Rough figures, taken from calculations and perturbed at random

Calculations on Y on Hf's site next to Y on Zr's site in HfZrO4 (space group Pc) (an ordered alloy) with approximate HSE06 yield a binding energy (positive if they attract) (Fermi level at mid-gap) of -0.07 eV. With approximate r2SCAN, we obtain for the 0 state of O-site S with an adjacent O vacancy in HfO2 (polar orthorhombic) (remark: At the highest saddle the closed shell isn't the lowest electronic state) a migration barrier (along [1 0 0]) of 2.74 eV. With approximate HSE06, we obtain for the Be_Ga-Cl_O pair in β-Ga2O3 a transition level above valence band (+1/0) of 0.49 eV. With approximate HSE06, we obtain for the first-neighbour pair formed by Mg at a site normally held by Zn and substitutional F on the O site in crystalline InGaZnO4, with Ga and Zn ordered in rows a binding energy at E_F = mid-gap of -0.14 eV. With approximate HSE06, we obtain for a nearest-neighbor pair of F on the O site and a F_O substitution in α-Al2O3 a binding energy (positive if they attract) (F_O(+1) + F_O(+1) → F_O–F_O(+2)) of -0.2 eV. Calculations on zirconium at a silicon site beside substitutional sulfur on the oxygen sublattice in α-quartz SiO2 (space group P3221) with approximate HSE06 (remark: S_O–Zr_Si(+3) may not be converged; S_O(+2) may not be converged; the host may rearrange around S_O(+2)) yield an energy released by the reaction S_O(+2) + Zr_Si(0) + h⁺ → S_O–Zr_Si(+3) of 2.44 eV. Calculations on the nearest-neighbour pair of Bi on the Ge sublattice and the O_i defect in germanium with approximate HSE06 (remark: the host may rearrange around Bi_Ge–O_i(-1)) yield a defect-pair binding energy for Bi_Ge(+1) + O_i(0) + 2 e⁻ → Bi_Ge–O_i(-1) of -0.24 eV. With approximate HSE06, we obtain for Al on the Si site next to Ti in place of one Si atom in β-Si3N4 a binding energy associated with Al_Si(-1) + Ti_Si(0) → Al_Si–Ti_Si(-1) of 0.7 eV. With approximate HSE06, we obtain for an Ag_Cd substitution next to a vacant Cd site in cubic CdTe (remark: Ag_Cd–v_Cd can rearrange into a lower defect) a neutral complex dissociation energy of 0.21 eV. With approximate HSE06, we obtain for the C_Si-H_i complex in 4H-SiC an energy of the 0/-1 transition below the conduction band bottom of 0.88 eV. With approximate HSE06, we obtain for Zn occupying one In site and the N-on-O substitution side by side in bixbyite In2O3 a binding energy (positive if they attract) (Fermi level at the conduction band's bottom) of -0.09 eV. Calculations on Fe substituting for Ga next to Mg substituting for Ga in wurtzite GaN with approximate HSE06 yield a stabilization energy of the pair in Fe_Ga(0) + Mg_Ga(-1) → Fe_Ga–Mg_Ga(-1) of -0.01 eV. With approximate HSE06, we obtain for the first-neighbour pair formed by C substituting for O and one Ca atom in place of a host Zr atom in monoclinic ZrO2 (remark: C_O(+6) may not be converged) a defect-pair binding energy for C_O(+6) + Ca_Zr(-2) → C_O–Ca_Zr(+4) of 3.15 eV. Calculations on the nearest-neighbour pair of a vacancy on the Mo sublattice and substitutional P on the S site in 2H-MoS2 with approximate HSE06 (remark: P_S–v_Mo(0) can rearrange into a lower defect; P_S–v_Mo(-1) can rearrange into a lower defect; P_S–v_Mo can rearrange into a lower defect) yield a (0/-1) level measured from the valence band maximum of 0.72 eV. With approximate HSE06, we obtain for the nearest-neighbour pair of O at a site normally held by N and one Hf atom in place of a host Al atom in wurtzite AlN a -1/-2 ionization level above the VBM of 4.78 eV. With approximate HSE06, we obtain for Zr on the Sc sublattice next to the V_Sc defect in bixbyite Sc2O3 (remark: at or just beyond a band edge in HSE06) a -2/-4 charge-state transition energy above the VBM of 6.11 eV. With approximate HSE06, we obtain for a complex of F in place of one O atom and a missing Ti atom in rutile TiO2 (remark: sensitive to the host's soft mode; F_O–v_Ti(+2) can rearrange into a lower defect; the host may rearrange around F_O–v_Ti(+2); a lower state of F_O–v_Ti(+2) may be missing; the host may rearrange around F_O–v_Ti(+1); F_O–v_Ti can rearrange into a lower defect) a (+2/+1) level measured from the valence band maximum of 0.35 eV. Calculations on Mg replacing a Zn atom next to the Zn vacancy in wurtzite ZnO with approximate HSE06 yield a transition level above valence band (-1/-2) of 1.19 eV. Calculations on N substituting for O beside Al on the La site in hexagonal La2O3 with approximate HSE06 (remark: the host may rearrange around Al_La–N_O(+7); Al_La–N_O(+7) may not be converged; Al_La–N_O(+5) may not be converged) yield a charge transition level (+7/+5) below the conduction band minimum of 4.34 eV. Calculations on one Sn atom in place of a host C atom paired with B on the C sublattice at nearest-neighbour distance in diamond (C) with approximate HSE06 yield a binding energy evaluated at mid-gap of -0.94 eV. Calculations on the first-neighbour pair formed by Fe at an interstitial site and the C-on-Si substitution in diamond cubic Si with approximate HSE06 yield a binding energy (positive if they attract) (C_Si(0) + Fe_i(0) → C_Si–Fe_i(0)) of -0.54 eV. Calculations on N on interstitial sites in fcc Pt with approximate r2SCAN yield a migration barrier (in all three dimensions) of 1.62 eV. Calculations on a missing gallium atom beside tellurium replacing an arsenic atom in CuAu-I ordered InGaAs2 (space group P-4m2) (an ordered alloy) with approximate HSE06 (remark: v_Ga can rearrange into a lower defect) yield a reaction energy gain for Te_As(+1) + v_Ga(-3) → Te_As–v_Ga(-2) of 0.62 eV. With approximate HSE06, we obtain for a vacancy left by a missing As atom next to Be on the Al sublattice in zinc-blende AlAs (remark: the host may rearrange around Be_Al–v_As(-2)) an energy of the -1/-2 transition above the valence band top of 2.54 eV. With approximate HSE06, we obtain for a complex of a C_B substitution and an O_N substitution in cubic BN (remark: C_B–O_N(-3) has rearranged away from the named sites; some electrons of C_B–O_N(-3) may be the host's own) a transition level above valence band (-1/-3) of 5.69 eV. With approximate HSE06, we obtain for La on the Hf sublattice directly beside Al substituting for Si in hafnon, HfSiO4 (remark: Al_Si–La_Hf can rearrange into a lower defect) a complex binding energy, Al_Si(0) + La_Hf(+1) → Al_Si–La_Hf(+1) of -0.35 eV. Calculations on In replacing a Ga atom paired with a Li atom at an interstitial site in zinc-blende GaAs (space group F-43m) with approximate HSE06 yield a neutral binding energy of -0.5 eV.